## OsAsS(100) surface (space group P21/c), from the bulk band edges
ML-DFT-HSE06 results
ionization energy: 5.8 eV

## Tl2SiTe4(001) surface (space group Pnma)
ML-r²SCAN+rVV10 results
ionization energy: 4.8 eV

## Rb2Zr(IO3)6(21-31) surface (space group R-3)
ML-DFT-r2SCAN results
ionization energy: 6.4 eV

## RhCoSnF6 (space group P2)
ML-r²SCAN and r²SCAN+rVV10 results
electronic permittivity: 3.5

## In0.25Ga0.75As0.25Sb0.75/AlAs0.1875Sb0.8125 on GaSb(001)
ML-HSE06 + spin-orbit coupling results
remark: this method failed a lab check
hole barrier from the first layer into the second: 0.4 eV

## La4Sc4AsSe10Br(01-1) surface (space group P1)
ML-DFT-r2SCAN results
surface energy: 0.6 J/m2

## SrNb2V2O11 (space group Cc), neutral O vacancy (Vac_O), O-rich conditions
ML-DFT-r2SCAN results
formation energy: 4.0 eV

## C2/c Y2SiO5(20-1) on Fm-3m Mg2Sn(110)
ML-r²SCAN+rVV10 results
remark: this method failed a lab check
work of separation: 1.1 J/m²

## P21/m Zn3Mo2O9(001) on P21/c Ba2TiO4(10-1)
ML-r²SCAN+rVV10 with HSE06 band edges results
valence offset (film less substrate): -0.2 eV

## amorphous Sc34Se54S12
ML-DFT-HSE06 results
remark: a learned potential made the glass
predicted gap without tail states: 2.6 eV

## Ba2SiO4 (space group Cmc21)
ML-r²SCAN0 results
static dielectric constant: 13

## Bi2MnTiO6 (space group P1)
ML-r²SCAN+U+rVV10 results
hole mass: 4 m_e

## NdCd (100) [Pm-3m] deposited on HoNiSb (110) [F-43m]
ML-r²SCAN+rVV10 with HSE06 band edges results
remark: this method failed a lab check; 4f levels left out
electron barrier: 0.2 eV

## MoCr2AsAl2 (space group P4mm), As–Mo antisite pair, charge: 0
ML-DFT-r2SCAN results
energy to exchange two nearby atoms: 2.2 eV

## SrNi2V2O8 (space group I41cd)
ML-r²SCAN+U results
predicted band gap: 3.2 eV

## Al0.8125Ga0.1875Sb/AlAs0.0625Sb0.9375 heterojunction, pseudomorphic on GaAs0.0625Sb0.9375(001)
ML-HSE06 + spin-orbit coupling results
remark: this method failed a lab check
electron barrier from the first layer into the second: 0.0 eV

## BaTe (100) [Fm-3m]/ZrN (100) [Fm-3m] stack
ML-r²SCAN+rVV10 results
remark: this method failed a lab check
work of separation: 0.7 J/m²

## Fr2ZnTiS4 (space group Fddd), S-on-Ti antisite (S_Ti)
ML-DFT-HSE06 results
remark: further charges may be stable
transition level above valence band (+1/0): 0.8 eV

## β-Ga2O3 (-201) with a Cr3Si overlayer
ML-r²SCAN with HSE06 band edges results
remark: this method failed a lab check
electron barrier: 0.1 eV

## Cu3Mg2AsIr6 (space group C2/m)
ML-DFT-r2SCAN results
predicted band gap: 0.0 eV

## BaRuF5(001) surface (space group P212121), from the bulk band edges
ML-DFT-HSE06 results
ionization energy: 6.3 eV

## CaAl2Te2Se2(111) surface (space group P2/m), from the bulk band edges
ML-r²SCAN+rVV10 results
ionization energy: 5.7 eV

## β-Al1.25In0.25Ga0.5O3/β-LuGaSe3 heterojunction, pseudomorphic on β-Al0.25In0.25Ga1.5O3(001)
an ML model of a dielectric-dependent hybrid + spin-orbit coupling results
remark: this method failed a lab check
hole barrier from the first layer into the second: -0.7 eV

## BaAlUO5 (space group I41cd)
ML-r²SCAN+U and HSE06 results
static dielectric constant: 17